Compound  Symmetry  Case  Functional  Remark  Result
TaPbLiO4  Imma, orthorhombic  -  ML-r²SCAN+U  -  average electron effective mass 0.96 m0
amorphous As36In24Te24Se16  -  -  ML-r²SCAN with HSE06's shift  a learned potential made the glass; this method failed a lab check  estimated optical band gap (Tauc) 0.83 eV
BiSn2Ge  R-3m, rhombohedral  -  ML-r²SCAN+rVV10  -  plasma energy ħω_p 9.01 eV
N in Ta at 550 K  -  -  ML-DFT (r2SCAN)  -  GB segregation free energy -1.31 eV
1L-ZrSe2 on a Pt3Sn(111) electrode  -  -  ML-r²SCAN+rVV10  -  unrelaxed work of separation W_sep 0.99 J/m2
ScAl3/In2AsP(001)  -  -  ML-DFT (r2SCAN)  -  specific interfacial energy 0.30 J/m2
ordered GeSe0.875S0.125  P-1, triclinic  C replacing Se  ML-hybrid DFT (HSE06)  further charges may be stable  (0/-) acceptor level above the valence band 0.32 eV
amorphous Hf0.77Si0.12Ta0.11O2.055  -  -  ML-r²SCAN+rVV10  a learned potential made the glass  formation energy E_f -3.54 eV per atom
SrHfO3–YGa0.25Lu0.75O3 heterointerface, strained to BiScO3 (001)  -  -  an ML model of a dielectric-dependent hybrid + SOC  this method failed a lab check  hole barrier from SrHfO3 into YGa0.25Lu0.75O3 -0.92 eV
Cd0.1875Mg0.8125S0.6875Te0.3125–In0.25Al0.125Ga0.625As0.125Sb0.875 heterointerface, strained to GaSb (001)  -  -  ML-HSE06 + SOC  this method failed a lab check  hole barrier from Cd0.1875Mg0.8125S0.6875Te0.3125 into In0.25Al0.125Ga0.625As0.125Sb0.875 -1.58 eV
La3NaIn2Se8  I-42d  temperature: 300  ML-DFT (r2SCAN)  -  lattice contribution to the thermal conductivity at room temperature (directional average, single isotope per element, r2SCAN + BTE) 0.54 W/m-K
amorphous Si73Co27 oxynitride with 20% N  -  -  ML-r²SCAN with HSE06's shift  a learned potential made the glass; this method failed a lab check  estimated optical band gap (Tauc) 4.45 eV